# Machine-learning estimates for known or invented materials

compound & symmetry & system & method & workfunction [eV] \\
\hline
BiRh4Te7 & R3 & (11-26) surface & ML-r2SCAN & 4.72 \\